Q: What does ML-r2SCAN meta-GGA give for YLuScCrTe6 [Ama2]?
A: The CBM effective mass is 0.90 m_e.

Task: estimate the ML-r2SCAN meta-GGA result for the lanthanum chromium sulfide LaCrS3 [Pnma].
Answer: CBM effective mass 0.59 m_e